Approximate values from a learned model for known or invented materials (not first-principles results)

ML-r2SCAN+U run on (101̄0)-oriented hexagonal BaSr₂Cr₂Si₄O₁₄ surface in #194, from the bulk band edges finished: ionization potential (IP) = 5.6 eV